{"compound": "Zn2Al2PN5", "space_group": "P2_1, No. 4", "method": "ML-r²SCAN", "electronic permittivity by r2SCAN": 4.7}
{"compound": "Cr in Ti at 850 K", "method": "ML-r²SCAN", "free energy of segregation to grain boundaries [eV]": -0.2}